The following values are all machine-learning estimates of the named functional's results, rather than calculations or measurements. Some random noise has been added.

We consider Na(110) on TaN-ended TaN(0001) (ε-TaN structure) with C at 2.1 atoms per nm² between them (remark: this method has passed no lab check, and failed one on pairs that react), for which the ML-r2SCAN+rVV10 impurity-modified work of separation is about 1.83 J/m2.
The total binding energy obtained with ML-HSE06 for the dopant-decorated vacancy Be3CV in Ge (remark: all defects neutral) is about 2.09 eV.
Note that the ML-HSE06 neutral complex binding energy for substitutional Pt on the Ge site immediately neighbouring the Ni_Ge substitutional defect in SiGe is 0.0 eV.
Density functional theory with ML-r2SCAN+rVV10 puts the relaxed work of adhesion for the W(110)/HfO2(001) (baddeleyite structure) junction incorporating Al impurities at 6.3e14 cm⁻² (remark: this method failed a lab check: a work of adhesion's change between two substrates) at 1.85 J/m2.
The table lists the ML-r2SCAN bulk-to-interface transfer energy (dopant energy at the best interface site minus that in the semiconductor) for one H atom in an interstitial position sitting between the SrSi film and the Si(110) surface (remark: an idealized interface) as -1.4 eV.
